Surrogate-model predictions

| formula | symmetry | system | theory | result |
|---|---|---|---|---|
| InGaZnO4 | P2/m, monoclinic | Sn-Be pair (SnGa–BeZn), ordered alloy structure | ML-estimated HSE06 hybrid DFT | E_bind for (Be_Zn-Sn_Ga)^{+} formed from Be_Zn^{0} + Sn_Ga^{+} (positive means attraction) 0.11 eV |
| α-Al2O3 | R-3c, rhombohedral | Y-B pair (YAl–BAl) | estimated HSE06 hybrid DFT | E_bind for (B_Al-Y_Al)^{0} formed from B_Al^{0} + Y_Al^{0} (positive means attraction) 0.43 eV |